Neural-network predictions for known or invented materials

a HgₓZn₁₋ₓSe (x = 0.5625)/InP heterostructure, coherently strained to (001)-oriented AlAs was studied in ML-HSE06 + SOC (remark: this method failed a lab check), where its hole barrier from the first layer into the second equals 0.05 eV. Within ML-HSE06 + SOC, a Si₁₋ₓGeₓ (x = 0.21875)/In₀.₂₅Al₀.₃₇₅Ga₀.₃₇₅As heterostructure, coherently strained to (001)-oriented Si₀.₅Ge₀.₅ (remark: this method failed a lab check) is found to have a hole barrier from the first layer into the second of -0.05 eV. an In₀.₃₁₂₅Ga₀.₆₈₇₅As₀.₃₁₂₅Sb₀.₆₈₇₅/InₓAl₁₋ₓAs (x = 0.75) heterostructure, coherently strained to (110)-oriented GaSb was studied in ML-HSE06 + SOC (remark: this method failed a lab check), where its hole barrier from the first layer into the second equals 0.55 eV. Within ML-HSE06 + SOC, a GaAs₁₋ₓSbₓ (x = 0.4375)/In₀.₅Al₀.₃₁₂₅Ga₀.₁₈₇₅P heterostructure, coherently strained to (001)-oriented GaAs (remark: this method failed a lab check) is found to have a hole barrier from the first layer into the second of 1.24 eV. an In₀.₃₁₂₅Ga₀.₆₈₇₅As₀.₃₇₅Sb₀.₆₂₅/AlAs₁₋ₓSbₓ (x = 0.875) heterostructure, coherently strained to (001)-oriented In₀.₁₂₅Al₀.₈₇₅Sb was studied in ML-HSE06 + SOC (remark: this method failed a lab check), where its hole barrier from the first layer into the second equals 0.38 eV. Within ML-HSE06 + SOC, In0.625Al0.375P/AlAs0.0625Sb0.9375 on GaAs(001) (remark: this method failed a lab check) is found to have a hole barrier from the first layer into the second of -1.28 eV. a GaP/InₓGa₁₋ₓAs (x = 0.5625) heterostructure, coherently strained to (001)-oriented Zn₀.₆₈₇₅Cd₀.₃₁₂₅S was studied in ML-HSE06 + SOC (remark: this method failed a lab check), where its hole barrier from the first layer into the second equals -0.71 eV. MgS/GaAs0.75Sb0.25 on InP(110) was studied in ML-HSE06 + SOC (remark: this method failed a lab check), where its hole barrier from the first layer into the second equals -2.41 eV.